At the ML-r2SCAN+U level, WCoBO$_6$ (C2) (at 300 kelvin) shows a phonon frequency below which 50% of the heat is carried of 67.2 cm-1.
At the ML-r2SCAN+rVV10 level, ordered Mg$_{0.2}$Cd$_{0.8}$S (P3m1) (at 300 kelvin) shows a phonon frequency below which 50% of the heat is carried of 40.5 cm-1.
At the ML-r2SCAN+rVV10 level, aluminum monosulfide (I4mm) (at 300 kelvin) shows a phonon frequency below which 50% of the heat is carried of 101 cm-1.
At the ML-r2SCAN level, LuBaLiS$_3$ (Cmcm) (at 300 kelvin) shows a phonon frequency below which 50% of the heat is carried of 47.2 cm-1.
At the ML-r2SCAN level, Cs5In5Se4O6 (P1) (at 300 K) shows a phonon frequency below which 50% of the heat is carried of 22.4 cm-1.
According to ML-r2SCAN+rVV10, NbS2Br2 (C2/m) (at 300 K) has a phonon frequency below which 50% of the heat is carried of 42.7 cm-1.
According to ML-r2SCAN, Li$_5$NBr$_2$ (Immm) (at 300 kelvin) has a phonon frequency below which 50% of the heat is carried of 46.3 cm-1.
At the ML-r2SCAN level, GeRe$_2$O$_6$ (P$\bar{1}$) (at 300 kelvin) shows a phonon frequency below which 50% of the heat is carried of 86.0 cm-1.
At the ML-r2SCAN level, Ba3Cd2CaO6 (C2/m) (at 300 K) shows a phonon frequency below which 50% of the heat is carried of 45.0 cm-1.
At the ML-r2SCAN level, SrSbAsO6 (P312) (at 300 K) shows a phonon frequency below which 50% of the heat is carried of 79.3 cm-1.
At the ML-r2SCAN level, mercuric chromate (P2$_1$/c) (at 300 kelvin) shows a phonon frequency below which 50% of the heat is carried of 35.0 cm-1.
According to ML-r2SCAN, IrBiS (P2$_1$3) (at 300 kelvin) has a phonon frequency below which 50% of the heat is carried of 51.6 cm-1.
According to ML-r2SCAN, holmium phosphate (I4$_1$/amd) (at 300 kelvin) has a phonon frequency below which 50% of the heat is carried of 71.5 cm-1.
At the ML-r2SCAN level, TiNd$_3$InSe$_8$ (R3m) (at 300 kelvin) shows a phonon frequency below which 50% of the heat is carried of 28.3 cm-1.
According to ML-r2SCAN+U, La$_2$CoO$_4$ (P4$_2$/m) (at 300 kelvin) has a phonon frequency below which 50% of the heat is carried of 48.3 cm-1.
According to ML-r2SCAN+rVV10, In2S5 (I4/m) (at 300 K) has a phonon frequency below which 50% of the heat is carried of 36.3 cm-1.